Estimates, from a fitted model

# ML-estimated photoelectric threshold [eV]; ML-estimated hardness [HV]
Hf3GeO8: 8.49 1232
ZrSe1.64S0.36: 6.35 195
Tl2.5K0.5Sb2I9: 5.97 47.3
Se0.1S0.9 (P3121, trigonal): 6.35 67
Mo2S2Se5Zn3: 5.97 311
Zn0.77Sn1.23N2: 5.78 1018
NdRu2I9: 5.76 125
Al2I16STe2: 6.18 78
EuGe4O7Sc (P63mc, hexagonal): 4.81 586
NdPSe4: 6.10 199
SnH5CN2Cl3: 6.83 93
Ca2Cu2F12In: 8.61 330
OsS0.8Se1.2: 5.36 1245
SnH5CI2.42Br0.58N2: 5.65 106
As3Ba3N7 (P2/c, monoclinic): 4.07 596
I2O7: 9.40 304
F2Mo (Cmce, orthorhombic): 5.97 407
PbTe6W3: 4.82 238
ZrS1.1Te0.9: 5.79 164
MgSi0.2Ge0.8P2: 5.81 779
Zn0.41Sn1.59N2: 5.23 1026
Ba2PbSSe2: 4.66 161
Sn0.2Re0.8Cl2: 6.38 187
OP8 (Pca21, orthorhombic): 5.59 420